Estimates for ideal, clean interfaces

According to ML-estimated r2SCAN+rVV10, F-43m TiPtGe(110) on Cmcm CaPtO3(001) has a separation work of 2.5 J/m².